Properties predicted by machine learning for materials that may not exist (not first-principles results)

BaPuN2 (space group P6_3/mmc) by ML-DFT-r2SCAN -> formation enthalpy -1.21 eV atom⁻¹
Y6PtO12 (space group R-3) by ML-DFT-r2SCAN -> formation enthalpy -3.16 eV atom⁻¹
LaMn2Rh2 (space group P4/mbm) by ML-DFT-r2SCAN -> formation enthalpy -0.46 eV atom⁻¹
La6Nb3Ga3PdRu6 (space group R-3) by ML-DFT-r2SCAN -> formation enthalpy -0.44 eV atom⁻¹